Estimates from a network trained on simulations for materials that may not exist (not simulated directly).

ML-r²SCAN predicts that MnSc$_2$Se$_4$ in C2/m has a zone-center wavenumber ν$_{LO}$ of the highest longitudinal mode of 302 cm-1.
ML-r2SCAN+U+rVV10 predicts that NiAs2F12 in P-1 has a zone-center wavenumber ν$_{LO}$ of the highest longitudinal mode of 786 cm-1.
ML-r²SCAN gives Na$_3$Si(PO$_3$)F$_6$ in C2/c a zone-center wavenumber ν$_{LO}$ of the highest longitudinal mode of 1184 cm-1.
ML-r²SCAN gives Y2Se2S in P21/m a zone-center wavenumber ν$_{LO}$ of the highest longitudinal mode of 326 cm-1.